Neural-network predictions for known or invented materials.

Calculations on a (010)-oriented surface of ordered Cd0.5Hg0.5Te [P21] (from the bulk band edges) with ML-HSE06 yield a CBM depth below vacuum of 4.4 eV.
With ML-HSE06, we obtain for a (0001)-oriented surface of Ta3SbAs4O20 [P3m1] (from the bulk band edges) a CBM depth below vacuum of 5.9 eV.
Calculations on a (01-12)-oriented surface of AuRhS2 [R-3m] (from the bulk band edges) with ML-r2SCAN yield a CBM depth below vacuum of 4.9 eV.
Calculations on a (001)-oriented surface of Sm2OSe2 [P21/c] (from the bulk band edges) with ML-HSE06 (remark: 4f levels left out) yield a CBM depth below vacuum of 3.5 eV.